Estimated by a model fitted to DFT

1. HfO2 [Pca21], Ba atom at an interstitial site with charge +2, polar orthorhombic: estimated r2SCAN kinetic barrier to long-range diffusion 2.01 eV
2. GaN [P63mc], interstitial Zr atom carrying total charge 0, wurtzite: surrogate r2SCAN diffusion barrier 1.67 eV
3. monoclinic ZrO2, complex of the W_Zr substitutional defect and a single Al atom replacing Zr at nearest-neighbour separation: ML-predicted HSE06 reaction energy gain for Al_Zr(-1) + W_Zr(+1) → Al_Zr–W_Zr(0) 0.41 eV
4. 4H-SiC, first-neighbour pair formed by substitutional B on the C site and one N atom in an interstitial position: estimated HSE06 binding energy in the neutral charge state 2.21 eV
5. 2H-AlN, one Mg atom in place of a host Al atom paired with a single Mn interstitial at nearest-neighbour distance: ML-HSE06 (remark: shallow levels aren't counted) thermodynamic +1/0 level above the valence band 2.67 eV
6. α-Al2O3, As replacing an Al atom paired with a Fe interstitial: ML-estimated HSE06 (remark: shallow levels aren't counted) +5/+4 charge-state transition energy above the VBM 0.85 eV
7. bixbyite In2O3, Be occupying one In site and substitutional La on the In site side by side: surrogate HSE06 binding energy with the Fermi level at the host's own trapped hole's level 0.53 eV
8. Si [Fd-3m], interstitial Br atoms carrying total charge +3, diamond-cubic: surrogate r2SCAN migration barrier 2 eV